Estimates, from a fitted model

# ML-estimated heat of formation [eV/atom]; ML-estimated atomic volume [Å³]; ML-estimated thermal conductivity [W/(m K)]; ML-estimated fusion temperature [kelvins]
Mg17Si12 | -0.18, 20.1, 5.7, 1220
IN | 0.57, 27.8, 2.59, 346
Rh₇As₃ | -0.43, 14.33, 10.9, 1565
EuInO₃ | -2.72, 13.53, 6.7, 2117
CaAl₃ [Pm3̄m] | -0.27, 20.4, 57, 1278
Pt₄Si | -0.40, 14.91, 24.2, 1608
CaSb₂(H₄O₃)₆ | -1.24, 8.57, 1.51, 604
K3WN3 | -0.54, 20.1, 2.25, 1052
Tl3Ni | 0.06, 22.9, 17.1, 685
Cl3Pb | -0.99, 27.3, 0.64, 535
GaAlF6 | -3.46, 11.27, 7.7, 1177
Co2O3 | -1.27, 8.95, 17.2, 1777
H₄S₂O₃ | -0.79, 12.11, 1.82, 268
PrHSe | -1.62, 18.88, 3.07, 1775
NaPr₀.₉₅Au₀.₀₅F₄ | -3.81, 13.96, 2.33, 1143
Rb₂Fe₃Br₈ | -1.21, 29.8, 0.84, 774